Surrogate-model predictions

## HfO2 (Pca21), nearest-neighbor pair of Ti substituting for Hf and a B atom occupying a Hf site
ML-predicted HSE06 results
complex binding energy for total charge -4: -0.11 eV

## 4H-SiC, Bi on the Si sublattice with Sc at a site normally held by Si as its nearest neighbour
surrogate HSE06 results
binding energy, neutral complex from neutral partners: 2.57 eV

## α-quartz SiO2, Br_O-Ca_Si pair
ML-HSE06 results
E_B (neutral): 6.44 eV

## α-Al2O3, nearest-neighbour pair of the Cu_i defect and the F_i defect
ML-estimated HSE06 results
binding energy associated with Cu_i(+1) + F_i(-1) → Cu_i–F_i(0): 0.82 eV